Machine-learning estimates

VSbSe$_5$ [Cc, #9]; ML-r²SCANh; low-frequency dielectric constant: 13.8
LaGa0.25Sc0.75O3/CaHf0.25Sn0.75O3 on KTaO3(001); an ML model of a dielectric-dependent hybrid with spin–orbit coupling (remark: this method failed a lab check); conduction band step from LaGa$_{0.25}$Sc$_{0.75}$O$_3$ to CaHf$_{0.25}$Sn$_{0.75}$O$_3$: -1.57 eV
Na2Cr2O7 [P1], (010) surface, from the bulk band edges; ML-HSE06 hybrid DFT; E$_{vac}$ − E$_{VBM}$: 8.57 eV
ScAg [Pm$\bar{3}$m, #221]; ML-r2SCAN meta-GGA; ħω_p: 5.18 eV
3C-SiC(001) with a VPt$_2$ overlayer; ML-r2SCAN meta-GGA; interfacial energy: 1.28 J/m^2
Al₂Li₂S₃Se [C2, #5]; ML-r2SCAN meta-GGA; hole mass: 1.44 mₑ
K2In2Se3 [C2/m], Mg on In's site, in the growth that favours it most; ML-r²SCAN+rVV10 with HSE06 band edges (remark: further charges may be stable); formation energy with the Fermi level at midgap: 0.46 eV
Zr2VN3 [Immm], (010) surface; ML-r2SCAN meta-GGA; γ$_{surf}$: 1.50 J/m^2
Al$_x$Ga$_{1-x}$N (x = 0.1875)/In$_{0.25}$Al$_{0.3125}$Ga$_{0.4375}$N heterojunction on GaN(0001); ML-HSE06 with spin–orbit coupling (remark: this method failed a lab check); conduction band step from Al$_{0.1875}$Ga$_{0.8125}$N to In$_{0.25}$Al$_{0.3125}$Ga$_{0.4375}$N: -0.53 eV
Au$_2$Li$_3$F$_4$ [C2, #5]; ML-r²SCAN, quasi-harmonic to first order; α$_V$/3 at room temperature (r2SCAN): 26.3 ppm/°C
YLi$_7$Si$_2$N$_6$ [P$\bar{3}$1m, #162]; ML-r2SCAN meta-GGA; modulus of rigidity (G): 94 GPa
stack of two CaHBr monolayers; ML-r²SCAN+rVV10 (remark: this method failed a lab check); work of adhesion: 0.278 J/m^2